Sr3Ga2N4 in Pnna was studied in ML-r2SCAN, where its static dielectric constant equals 20. Within ML-r2SCAN+U, with HSE06's ε∞, BaSn2BrF5 in No. 129 is found to have a static dielectric constant of 27. Ni(SeO3)2 in P21/c was studied in ML-r2SCAN+U, where its static dielectric constant equals 11. RbH in No. 225 was studied in ML-r2SCAN, where its static dielectric constant equals 8. Within ML-r2SCAN and r2SCAN+rVV10, Zr2AgAuI2Br6 in P21/c is found to have a static dielectric constant of 7. MgSc3GeN5 in No. 36 was studied in ML-r2SCAN and r2SCAN+rVV10, where its static dielectric constant equals 24. Within ML-r2SCAN and r2SCAN+rVV10, ScAg3Te3 in No. 148 is found to have a static dielectric constant of 22. ordered Na0.5Li0.5AlO2 in No. 92 was studied in ML-HSE06, where its static dielectric constant equals 7. Within ML-r2SCAN, Mg2SbN3 in R3m is found to have a static dielectric constant of 10. Ba3Te2O9 in No. 2 was studied in ML-r2SCAN, where its static dielectric constant equals 16. RbSnN3 in No. 2 was studied in ML-HSE06, where its static dielectric constant equals 8. Ba3PaTa5O18 in No. 25 was studied in ML-r2SCAN, where its static dielectric constant equals 63. Zn3MoO6 in Pnma was studied in ML-r2SCAN, where its static dielectric constant equals 25. KSbS2 in No. 9 was studied in ML-r2SCAN and r2SCAN+rVV10, where its static dielectric constant equals 12. Within ML-r2SCAN, SrP12H12 in No. 159 is found to have a static dielectric constant of 5.6. Within ML-r2SCAN, AgGa4P3Se2 in No. 119 is found to have a static dielectric constant of 11.